# Output of a DFT surrogate for possibly hypothetical materials

[ML-DFT-r2SCAN] tetragonal La₂RuAu₃C₄ [P-4m2]: permittivity at 633 nm (ε1) = 1.8
[ML-DFT-r2SCAN] tetragonal Nb₂Cr₄C₃ [P4/nmm]: permittivity at 633 nm (ε1) = 3.7
[ML-DFT-r2SCAN] orthorhombic Ba₉Mn₃Ga₂SiPt₆ [Amm2]: permittivity at 633 nm (ε1) = 0.8
[ML-DFT-r2SCAN] orthorhombic BaSrZnIn₈SnIr [Imm2]: permittivity at 633 nm (ε1) = -9.4
[ML-DFT-r2SCAN] orthorhombic LaNi₃Ga [Imma]: permittivity at 633 nm (ε1) = -8.1
[ML-r²SCAN+rVV10] Ba2C2I [P-1]: permittivity at 633 nm (ε1) = 2.2
[ML-DFT-r2SCAN] Rh3Mo2Ir [Cmmm]: permittivity at 633 nm (ε1) = -10.6
[ML-DFT-r2SCAN] monoclinic Au₈ZnAl₂ [C2/m]: permittivity at 633 nm (ε1) = -15.5